Ba4Ga2Ge2SbAs in P21/m
functional: ML-r²SCAN+rVV10
imaginary part of the dielectric constant due to interband transitions at 0.5 eV: 5

Mg<sub>15</sub>AlZn<sub>4</sub>In<sub>4</sub>Sn in #107
functional: ML-r2SCAN
imaginary part of the dielectric constant due to interband transitions at 0.5 eV: 158

Sc<sub>2</sub>F<sub>3</sub>Nb in #155
functional: ML-r2SCAN
imaginary part of the dielectric constant due to interband transitions at 0.5 eV: 4.4

Y<sub>3</sub>MgFe<sub>3</sub> in #12
functional: ML-r2SCAN
imaginary part of the dielectric constant due to interband transitions at 0.5 eV: 56

ordered Sr<sub>1.5</sub>Ca<sub>1.5</sub>Al<sub>1.5</sub>Ga<sub>0.5</sub> in #65
functional: ML-r2SCAN
imaginary part of the dielectric constant due to interband transitions at 0.5 eV: 42

YMg<sub>2</sub>Sn<sub>2</sub> in #174
functional: ML-r2SCAN
imaginary part of the dielectric constant due to interband transitions at 0.5 eV: 35

NbVNi6Ag2Mo in P4/nmm
functional: ML-r2SCAN
imaginary part of the dielectric constant due to interband transitions at 0.5 eV: 77

Ca3Pt7Au2 in R-3m
functional: ML-r2SCAN
imaginary part of the dielectric constant due to interband transitions at 0.5 eV: 60

TaRhAu<sub>4</sub> in #123
functional: ML-r2SCAN
imaginary part of the dielectric constant due to interband transitions at 0.5 eV: 81

Zr2Cu9Ga in P4/mmm
functional: ML-r2SCAN
imaginary part of the dielectric constant due to interband transitions at 0.5 eV: 73

Y<sub>6</sub>InSi<sub>2</sub> in #10
functional: ML-r2SCAN
imaginary part of the dielectric constant due to interband transitions at 0.5 eV: 39

SrOs<sub>7</sub>Cr<sub>5</sub> in #44
functional: ML-r2SCAN
imaginary part of the dielectric constant due to interband transitions at 0.5 eV: 88

Sr<sub>2</sub>Ni<sub>4</sub>Ga<sub>3</sub>Zn in #115
functional: ML-r2SCAN
imaginary part of the dielectric constant due to interband transitions at 0.5 eV: 82

Fe<sub>3</sub>CuAg<sub>8</sub>P<sub>8</sub> in #129
functional: ML-r2SCAN
imaginary part of the dielectric constant due to interband transitions at 0.5 eV: 37

Sn<sub>4</sub>AsSe<sub>3</sub> in #139
functional: ML-r²SCAN+rVV10
imaginary part of the dielectric constant due to interband transitions at 0.5 eV: 29

Hf<sub>5</sub>TiIn<sub>6</sub> in #71
functional: ML-r2SCAN
imaginary part of the dielectric constant due to interband transitions at 0.5 eV: 40

CeBC in #63
functional: ML-r2SCAN
imaginary part of the dielectric constant due to interband transitions at 0.5 eV: 40

W2Ni5Si2 in P-1
functional: ML-r2SCAN
imaginary part of the dielectric constant due to interband transitions at 0.5 eV: 89

Ca<sub>6</sub>Fe<sub>5</sub> in #71
functional: ML-r2SCAN
imaginary part of the dielectric constant due to interband transitions at 0.5 eV: 41

La<sub>2</sub>Pd<sub>3</sub>CuGa<sub>4</sub> in #115
functional: ML-r2SCAN
imaginary part of the dielectric constant due to interband transitions at 0.5 eV: 95

LaZr<sub>3</sub>Mo<sub>2</sub>O<sub>4</sub> in #4
functional: ML-r2SCAN
imaginary part of the dielectric constant due to interband transitions at 0.5 eV: 21

La2Pt4SnGe in P4/mmm
functional: ML-r2SCAN
imaginary part of the dielectric constant due to interband transitions at 0.5 eV: 59

Ce<sub>7</sub>Co<sub>6</sub>In<sub>23</sub> in #164
functional: ML-r2SCAN
imaginary part of the dielectric constant due to interband transitions at 0.5 eV: 66

Ru2In2Sn in P4/mbm
functional: ML-r2SCAN
imaginary part of the dielectric constant due to interband transitions at 0.5 eV: 30